Approximate values: calculated results with some random noise added.

Based on approximate r2SCAN (Ansatz, on VASP's structure), the shift of the electron barrier for the P-on-Ge defect in atomic layer 2 (site 3, next to 1 Ge and 3 Si atoms) of the Si0.5Ge0.5/amorphous Ti0.33(Si,Ge)0.67 junction, sample 3 is estimated at -0.43 eV.
If you need the binding energy (positive if they attract) (Fermi level at the valence band's top) for Sb on Sn's site next to Ta on Sn's site in rutile SnO2 (P42/mnm), approximate hybrid DFT (HSE06) gives about -0.5 eV.
In approximate hybrid DFT (HSE06), the metastable transition level above valence band (+1/0) associated with C on O's site next to Zn on Ga's site in β-Ga2O3 (C2/m) is about 2.53 eV.
The binding energy (positive if they attract) (between neutral defects) obtained with approximate hybrid DFT (HSE06) for the Si–Al complex (Si_i–Al_Si) in diamond cubic silicon (remark: Al_Si–Si_i(+1) has rearranged away from the named sites) is 1.7 eV.
Approximate DFT (r2SCAN) lowest energy found relative to the nearest pair (charge 0, 3.3 Å apart) for the P–N complex (P_Si–N_O) in hafnium silicate (HfSiO4) (I4_1/amd, no. 141): 0.85 eV.
Within approximate DFT (r2SCAN), the upper bound on the migration barrier (in all three dimensions) for interstitial Ar (Ar_i) diffusion in ordered zinc-blende In0.5Ga0.5As (neutral charge state) (remark: In r2SCAN, at the highest saddle, a mostly filled level lies 0.19 eV above the host's conduction edge, so with that method's gap the defect may not hold this charge there) comes to 0.73 eV.
What does approximate DFT (r2SCAN) give for the solute-vacancy binding energy (positive if they attract) of V_Ru-mediated Cu_Ru diffusion in hcp ruthenium? 0.24 eV.
With exchange and correlation described by approximate hybrid DFT (HSE06), the valence band offset (Si0.5Ge0.5 less Si) for the Si0.5Ge0.5-on-Si(001) heterojunction (remark: the alloy is an ordered stand-in) is 0.24 eV.
The value we adopt for the approximate DFT (r2SCAN) segregation energy (from the interior of Si0.25Ge0.75) of the Ge/Si0.25Ge0.75(001) heterojunction with an interfacial Ge or Si atom replaced by Ga (1.59×10¹⁴ cm⁻²) (remark: the alloy is an ordered stand-in) is -0.05 eV.
Approximate hybrid DFT (HSE06) puts the binding energy (positive if they attract) (C_Si(0) + Ge_Si(-1) + e⁻ → C_Si–Ge_Si(-2)) for C on Si's site next to Ge on Si's site in α-quartz SiO2 (P3221) (remark: the host may rearrange around C_Si–Ge_Si(-2)) at about 2.00 eV.
We report the approximate r2SCAN+rVV10 with HSE06 band edges hole barrier for Pm-3n Mo3Ge(100)/P2_1/c LaVO4(001) (remark: this method failed a lab check: a barrier's change between two metals on one substrate) as 4.30 eV.
Approximate r2SCAN+rVV10 puts the work of separation for the I4/mcm Co2B(110)/P6_3mc InN(0001)A interface (remark: this method failed a lab check: work of separation) at about 3.8 J/m².
The short answer is that the approximate hybrid DFT (HSE06) binding energy (positive if they attract) (between neutral defects) for C on Si's site next to interstitial F in zinc-blende SiGe (F-43m, an ordered alloy) (remark: the host may rearrange around C_Si–F_i(0); C_Si(0) can rearrange into a lower defect; F_i can rearrange into a lower defect) is 0.4 eV.
Our approximate hybrid DFT (HSE06) estimate of the binding energy (positive if they attract) (between neutral defects) for the vacancy–F complex (V_O–F_O) in ferroelectric orthorhombic hafnium oxide is about 0.35 eV.
Based on approximate r2SCAN+rVV10 with HSE06 band edges, the electron barrier for the interface between Rh(001) and MgWO4(010) is estimated at about 1.1 eV.
The approximate hybrid DFT (HSE06) number for the transition level above valence band (-2/-3) of the O–Nb complex (O_i–Nb_Zr) in monoclinic zirconia (remark: Nb_Zr–O_i(-3) is lower with its parts further apart; the host may rearrange around Nb_Zr–O_i(-3)) is 4.99 eV.
For Pnma PtGe(001) on P21/m HfTe3(001), we find the approximate r2SCAN+rVV10 work of separation to be about 0.7 J/m².
The segregation energy per defect for the Mo Σ11(113) grain boundary with C at interstitial site 2, according to approximate r2SCAN (VASP, on a learned potential's structure, coarse mesh), is -1.98 eV.
